ML-HSE06 predicts that H on S's site in AgBiAs2S6 [P-1] (remark: further charges may be stable) has a transition level above valence band (0/-1) of 0.93 eV. ML-r²SCAN+rVV10 gives P31c Si₃N₄(101̄0) on I4̄2d CuInS₂(101), coincidence cell 2 (remark: this method failed a lab check) a work of separation of 1.51 J/m².